Machine-learning estimates, not calculations

Crystal & Theory & Remark & Work of separation [J m-2] \\
\hline
cubic calcium selenide (100) with a cubic ScNiSb(110) overlayer & ML-estimated r2SCAN+rVV10 & - & 0.7 \\
rhombohedral RbLaO$_{2}$(10-14) with an orthorhombic Bi$_{2}$TeO$_{6}$(010) overlayer & ML-estimated r2SCAN+rVV10 & - & 1.2 \\
hexagonal vanadium aluminum carbide (0001) with a hexagonal Pd$_{2}$Ge(10-10) overlayer & ML-estimated r2SCAN+rVV10 & - & 4.2 \\
monoclinic copper germanium selenide (010) with a monoclinic dicopper tin trisulfide (010) overlayer & ML-estimated r2SCAN+rVV10 & - & 1.2 \\
Ti(0001) on Li3PO4(110) (lithiophosphate structure) & ML-estimated r2SCAN+rVV10 & this method failed a lab check: a work of adhesion's change between two substrates & 1 \\
bcc molybdenum(110) with a hexagonal ruthenium(0001) overlayer & ML-estimated r2SCAN+rVV10 & - & 5.5 \\
orthorhombic gold(III) oxide (010) with a CsCl-type YbIn(110) overlayer & ML-estimated r2SCAN+rVV10 & this method failed a lab check: work of separation & 4.5 \\
titanium dioxide (101) (P4$_{2}$/mnm) with a β-Ta$_{2}$N(11-2-1) overlayer & ML-estimated r2SCAN+rVV10 & this method failed a lab check: work of separation & 2.8 \\
hexagonal gallium(II) sulfide (0001) with an orthorhombic molybdenum diphosphide (010) overlayer & ML-estimated r2SCAN+rVV10 & this method failed a lab check: work of separation & 0.2 \\
D03 triiron aluminide (111) with a hexagonal chromium aluminum carbide (0001) overlayer & ML-estimated r2SCAN+rVV10 & - & 4.9 \\
Fd-3m Bi2Ir2O7(110) on F-43m BeSe(110) & ML-estimated r2SCAN+rVV10 & this method failed a lab check: work of separation & 1.8 \\
L12 ThRh$_{3}$(111) with a cubic ruthenium aluminide (100) overlayer & ML-estimated r2SCAN+rVV10 & - & 4.4 \\
P4/mbm Nb3Si2(111) on Pm-3m LaZn(100) & ML-estimated r2SCAN+rVV10 & - & 3.1 \\
Fddd TiSi2(111) on Fm-3m Al(111) & ML-estimated r2SCAN+rVV10 & - & 1.9 \\
orthorhombic Ru$_{2}$Si(010) with a cubic yttrium dodecaboride (110) overlayer & ML-estimated r2SCAN+rVV10 & - & 4.4 \\
cementite-type Cr$_{3}$C(010) with a tetragonal Hf$_{2}$Ge(112) overlayer & ML-estimated r2SCAN+rVV10 & - & 5.2 \\